Estimated by a model fitted to DFT

## NbGa3(101) (I4/mmm) on Nb(100) (Im-3m)
ML-predicted r2SCAN+rVV10 results
work of separation: 3.9 J/m²

## Ag(110) (Fm-3m) on Bi2O2Se(103) (I4/mmm)
ML-predicted r2SCAN+rVV10 results
remark: this method failed a lab check: work of separation
work of separation: 0.99 J/m²

## ZnGa2O4(111) (Fd-3m) on RbDyO2(0001) (R-3m)
ML-predicted r2SCAN+rVV10 results
work of separation: 1.38 J/m²

## BaMgF4(010) (Cmc2_1) on GeO2(110) (P4_2/mnm)
ML-predicted r2SCAN+rVV10 results
work of separation: 0.49 J/m²

## ZnGeN2(010) (Pna2_1) on SiO2(001) (P4_32_12)
ML-predicted r2SCAN+rVV10 results
work of separation: 2.7 J/m²

## W5Si3(101) (I4/mcm) on Cr2O3(01-12) (R-3c)
ML-predicted r2SCAN+rVV10 results
remark: this method failed a lab check: work of separation
work of separation: 2.55 J/m²

## SiC(110) (F-43m) on CuGaTe2(110) (I-42d)
ML-predicted r2SCAN+rVV10 results
work of separation: 1.49 J/m²

## Pm-3m SmRh(111) on Pm-3n Nb3Pt(111)
ML-predicted r2SCAN+rVV10 results
work of separation: 4.05 J/m²